Provenance: each value below was estimated by a machine-learned model emulating the named method, and none was calculated or measured. Some random noise has been added.

Within the ML-estimated r2SCAN approximation, the impurity-modified work of separation for the interface between Pt(111) and MgO(110) (rock salt structure) containing 0.85 ML of F (remark: not checked against measurements) takes the value 1.34 J/m².
For the defect-defect binding energy for N occupying one O site paired with Hf substituting for Zn at nearest-neighbour distance in wurtzite ZnO (remark: all defects neutral), the ML-estimated HSE06 value is 2.48 eV.
The entry for Ca on a host lattice site and a single Au atom replacing Si in adjacent positions in the Si (Fd-3m) lattice records the ML-estimated HSE06 neutral binding energy (referenced to the two isolated neutral defects, positive if pairing is favoured) as 1.7 eV.
Our ML-estimated r2SCAN+rVV10 estimate of the work of separation (relaxed, with the impurity staying on whichever surface gives the lower energy) for the Ru(0001)-on-Sr-ended SrSnO3(010) (orthorhombic perovskite structure) interface carrying H impurities at 1.0e15 cm⁻² (remark: this method failed a lab check: a work of adhesion's change between two substrates) is 1.2 J/m².
For an interface between Pt2Si (ThH2 type) and Si(110) containing a single N atom replacing Si (remark: an idealized interface), ML-estimated r2SCAN gives the interfacial segregation energy as about -1.5 eV.
For Mg substituting for Si at the Ir (fcc)/Si(110) interface (remark: an idealized interface), the segregation energy (final minus initial energy as the dopant leaves the semiconductor interior for the best interface site) at the ML-estimated r2SCAN level of theory is about -4.02 eV.
For the Au_i defect attached to a cluster of three S substituted next to a vacancy in Ge, ML-estimated HSE06 gives the incremental binding energy (separate cluster and interstitial minus the combined complex, all neutral) as about 2.6 eV.
The entry for P at a site normally held by Si at the interface of Si(111) with an overlayer of TiOs (remark: an idealized interface) records the ML-estimated r2SCAN dopant segregation energy (best interface site relative to the semiconductor interior, negative if the interface is preferred) as -0.9 eV.
Within the ML-estimated r2SCAN approximation, the dopant segregation energy for the C-on-Si substitution at the SiGe(001) face beneath a layer of MgY (relaxed from COD 1539461) (remark: an idealized interface) takes the value -1.5 eV.
The ML-estimated r2SCAN data give the interfacial segregation energy for C occupying one Si site at the buried interface of AuSn (relaxed from COD 1510301)-covered Si(110) (remark: an idealized interface) as -0.6 eV.
When a complex of substitutional Pt on the Mo site and a single C atom replacing Mo at nearest-neighbour separation in monolayer MoS2 is treated with ML-estimated HSE06, the neutral complex binding energy is 1.67 eV.
Result for Ag(001) on Ti-ended Ti2SC(0001) (211 MAX structure) with 3.8 S atoms per square nanometre trapped beneath the film (remark: this method has passed no lab check, and failed one on pairs that react), ML-estimated r2SCAN+rVV10 level, relaxed separation energy per unit area: 1.2 J/m2.
ML-estimated r2SCAN dopant segregation energy (best interface site relative to the semiconductor interior, negative if the interface is preferred) for the Cr_i defect where TiAl2 meets Si(111) (remark: an idealized interface): -2.5 eV.
The ML-estimated HSE06 number for the defect-pair binding energy (all species neutral, positive for attraction) of the first-neighbour pair formed by the P_As substitutional defect and one Hf atom in place of a host Al atom in zinc-blende AlAs is 0.7 eV.
Result for RhGe on SiGe(110) with Al at an interstitial site at the interface (remark: an idealized interface), ML-estimated r2SCAN level, dopant segregation energy (best interface site relative to the semiconductor interior, negative if the interface is preferred): about -2.6 eV.
As for anti-rutile-type Ti2N(110) covered first with 12.7 atoms of N per square nanometre and then with NiAl(110) (remark: this method has passed no lab check, and failed one on pairs that react), the work of separation after relaxation with ML-estimated r2SCAN+rVV10 comes out at about 1.9 J/m².
